Formula  Symmetry  Theory  Remark  Highest zone-center phonon frequency [cm⁻¹]
Zr2N2Te  Pnma  ML-DFT-r2SCAN  without LO-TO splitting  676